Machine-learning estimates, not calculations

## I-42d ZnGeP2(110) on Pn-3m SiC2N4(110)
ML-r2SCAN+rVV10 results
work of separation: 0.4 J/m²

## tetragonal Mn<sub>2</sub>Au(110)/orthorhombic FeAl<sub>3</sub>Si<sub>2</sub>(110) stack
ML-r2SCAN+rVV10 results
work of separation: 2.7 J/m²

## hexagonal Nb<sub>2</sub>GaC(0001)/trigonal BaSb<sub>2</sub>O<sub>6</sub>(10-12) stack
ML-r2SCAN+rVV10 results
remark: this method failed a lab check: work of separation
work of separation: 3.3 J/m²

## P-31c Ti3O(0001) on Pm-3m LuMg(100)
ML-r2SCAN+rVV10 results
work of separation: 3.2 J/m²